| compound | theory | result |
|---|---|---|
| film of cubic magnesium aluminate (110) on zinc-blende aluminum antimonide (110) | ML-r2SCAN+rVV10 with HSE06 band edges | VBO (MgAl2O4 relative to AlSb) -4.20 eV |
| film of cubic platinum diphosphide (100) on rock-salt nickel oxide (100) | ML-r2SCAN+rVV10 with HSE06 band edges | VBO (PtP2 relative to NiO) 0.58 eV |